Estimated by a model fitted to DFT

compound	functional	remark	work of interfacial separation [J/m²]
α-Ti3SiC2(0001)/rhombohedral RbHoSe2(0001) stack	ML-r2SCAN+rVV10	this method failed a lab check: work of separation	0.45
H-phase Ti2AlN(0001)/cubic Rb2S(110) stack	ML-r2SCAN+rVV10	this method failed a lab check: work of separation	1.14